Surrogate-model predictions

At the surrogate r2SCAN+rVV10 level, hexagonal NbAu2(11-20)/tetragonal PbTiO3(100) (remark: this method failed a lab check: work of separation) shows a work of separation of 1.64 J/m². According to surrogate r2SCAN+rVV10, kesterite Cu2ZnGeTe4(001)/rhombohedral CuGaO2(01-12) has a work of separation of 0.64 J/m². According to surrogate r2SCAN+rVV10, fcc Al(111)/cubic Rb2O(111) (remark: this method failed a lab check: work of separation) has a work of separation of 0.42 J/m². According to surrogate r2SCAN+rVV10, P63/m Nb3S4(10-10) on P-4m2 AlInAs2(100) [zincblende (110)] (remark: this method failed a lab check: work of separation) has a work of separation of 1.07 J/m². At the surrogate r2SCAN+rVV10 level, C15 YPt2(110)/hexagonal LaBr3(11-20) (remark: this method failed a lab check: work of separation) shows a work of separation of 0.84 J/m². At the surrogate r2SCAN+rVV10 level, Zr(0001) on Ta-ended TaB2(0001) (aluminium diboride structure) (remark: this method has passed no lab check, and failed one on pairs that react) shows a work of separation of 4.78 J/m². According to surrogate r2SCAN+rVV10, orthorhombic TiGe2(001)/rhombohedral MgTiO3(0001) (remark: this method failed a lab check: work of separation) has a work of separation of 1.08 J/m². At the surrogate r2SCAN+rVV10 level, rock-salt TbTe(100)/anti-bixbyite Mg3P2(100) (remark: this method failed a lab check: work of separation) shows a work of separation of 0.78 J/m². At the surrogate r2SCAN+rVV10 level, cubic TaIr3(100)/cubic TiIr3(100) shows a work of separation of 8.07 J/m². At the surrogate r2SCAN+rVV10 level, Sc(0001) on NaTaO3(001) (orthorhombic perovskite structure) (remark: this method failed a lab check: a work of adhesion's change between two substrates) shows a work of separation of 2.49 J/m². At the surrogate r2SCAN+rVV10 level, D03 Fe3Si(110)/cubic SrS(100) (remark: this method failed a lab check: work of separation) shows a work of separation of 0.94 J/m². According to surrogate r2SCAN+rVV10, cubic DyH2(110)/monoclinic ZrO2(111) (remark: this method failed a lab check: work of separation) has a work of separation of 1.35 J/m². At the surrogate r2SCAN+rVV10 level, P4/mcc TaTe4(100) on Pm-3m Na3OCl(110) (remark: this method failed a lab check: work of separation) shows a work of separation of 0.39 J/m². According to surrogate r2SCAN+rVV10, kagome CoSn(10-10)/tetragonal Ni2B(101) has a work of separation of 3.51 J/m². At the surrogate r2SCAN+rVV10 level, fcc Au(111)/hexagonal Y5Ge3(0001) shows a work of separation of 3.06 J/m². At the surrogate r2SCAN+rVV10 level, P21/m HfS3(001) on Pm-3m K3OI(100) shows a work of separation of 0.54 J/m². According to surrogate r2SCAN+rVV10, hexagonal ScB2(11-20)/hexagonal Nb5N6(0001) has a work of separation of 2.52 J/m². At the surrogate r2SCAN+rVV10 level, fcc Cu(110)/orthorhombic CuTe(001) shows a work of separation of 1.17 J/m². According to surrogate r2SCAN+rVV10, hexagonal YB2(10-11)/cubic Fe4N(111) has a work of separation of 3.96 J/m². At the surrogate r2SCAN+rVV10 level, monoclinic In2Ge2O7(110)/rhombohedral Ba2NF(01-12) shows a work of separation of 1.04 J/m². At the surrogate r2SCAN+rVV10 level, cubic Nb3Al2C(100)/cubic Cs2PtCl6(100) (remark: this method failed a lab check: work of separation) shows a work of separation of 0.73 J/m². According to surrogate r2SCAN+rVV10, P-31m Ta2N(10-10) on P63/m Nb3Te4(10-10) has a work of separation of 2.83 J/m². According to surrogate r2SCAN+rVV10, P-3m1 Ti2O(0001) on Pnma YAlO3(110) (remark: this method failed a lab check: work of separation) has a work of separation of 2.79 J/m². At the surrogate r2SCAN+rVV10 level, Fddd RuGa2(001) on P42/mnm NiF2(101) shows a work of separation of 1.07 J/m². At the surrogate r2SCAN+rVV10 level, I4/mcm CuAl2(110) on P63/mmc BaAgSb(0001) (remark: this method failed a lab check: work of separation) shows a work of separation of 0.88 J/m². According to surrogate r2SCAN+rVV10, monoclinic TaS3(10-2)/fluorite-type PrH2(111) has a work of separation of 1.29 J/m². At the surrogate r2SCAN+rVV10 level, α-Ti3SiC2(0001)/AlB2-type YbSi2(10-11) shows a work of separation of 3.39 J/m². At the surrogate r2SCAN+rVV10 level, hexagonal Co(10-11)/monoclinic MgWO4(010) (remark: this method failed a lab check: work of separation) shows a work of separation of 0.82 J/m². According to surrogate r2SCAN+rVV10, tetragonal FeNi(101)/trigonal BaSb2O6(11-20) (remark: this method failed a lab check: work of separation) has a work of separation of 2.8 J/m². According to surrogate r2SCAN+rVV10, anti-ThCr2Si2-type Gd2BiO2(001)/tetragonal Cu2ZnSiTe4(001) (remark: this method failed a lab check: work of separation) has a work of separation of 2.08 J/m². According to surrogate r2SCAN+rVV10, hexagonal Tc(10-10)/hexagonal Re(0001) has a work of separation of 5.46 J/m². According to surrogate r2SCAN+rVV10, orthorhombic ScGe(001)/TiO2(101) [I4_1/amd] (remark: this method failed a lab check: work of separation) has a work of separation of 1.47 J/m².